Estimated by a model fitted to DFT

- film of hexagonal hafnium diboride (11-20) on tetragonal tin(110): ML-predicted r2SCAN+rVV10 work of separation 2.35 J/m²
- Im-3m Nb(111) on P63/mmc MoTe2(0001): ML-predicted r2SCAN+rVV10 (remark: this method failed a lab check: work of separation) work of separation 1.31 J/m²
- film of cubic gold(110) on cubic bismuth iridate (110): ML-predicted r2SCAN+rVV10 work of separation 1.58 J/m²
- film of cubic TiRe(110) on cubic cobalt(111): ML-predicted r2SCAN+rVV10 work of separation 5.14 J/m²
- film of hexagonal PtSn(10-10) on tetragonal zinc germanium phosphide (100): ML-predicted r2SCAN+rVV10 (remark: this method failed a lab check: work of separation) work of separation 1.49 J/m²
- film of hexagonal tungsten carbide (10-10) on orthorhombic lithium phosphate (101): ML-predicted r2SCAN+rVV10 (remark: this method failed a lab check: work of separation) work of separation 0.72 J/m²
- film of cubic strontium selenide (100) on tetragonal RuIn3(001): ML-predicted r2SCAN+rVV10 work of separation 0.57 J/m²
- film of cubic silver(100) on trigonal tantalum hemicarbide (10-10): ML-predicted r2SCAN+rVV10 work of separation 3.2 J/m²
- film of rhombohedral nickel carbide (11-23) on cubic rhodium(111): ML-predicted r2SCAN+rVV10 work of separation 4.57 J/m²
- Pnma PtSi(011) on Pnnm CrB4(001): ML-predicted r2SCAN+rVV10 work of separation 2.55 J/m²
- film of monoclinic molybdenum ditelluride (001) on triclinic Fe3Al2Si3(001): ML-predicted r2SCAN+rVV10 (remark: this method failed a lab check: work of separation) work of separation 1.18 J/m²
- film of tetragonal niobium arsenide (001) on cubic hafnium carbide (100): ML-predicted r2SCAN+rVV10 work of separation 3.01 J/m²
- film of cubic indium monotelluride (100) on cubic magnesium oxide (100): ML-predicted r2SCAN+rVV10 (remark: this method failed a lab check: work of separation) work of separation 0.42 J/m²
- Im-3m W(110) on R-3m KHoS2(10-14): ML-predicted r2SCAN+rVV10 (remark: this method failed a lab check: work of separation) work of separation 1.61 J/m²
- Cmcm SrSn(001) on C2/m In2Si2O7(010): ML-predicted r2SCAN+rVV10 (remark: this method failed a lab check: work of separation) work of separation 2.05 J/m²
- Pmn21 Cu2HgSiSe4(010) on P-3m1 SrMg2As2(10-11): ML-predicted r2SCAN+rVV10 work of separation 0.5 J/m²